Calculated results with some random noise added

We ran approximate HSE06 on C at an O site paired with W substituting for Hf in monoclinic HfO2 (P21/c) (remark: some electrons of C_O–W_Hf(-4) may be the host's own; C_O–W_Hf can rearrange into a lower defect) and found that its -3/-4 charge-state transition energy above the VBM is 5.49 eV.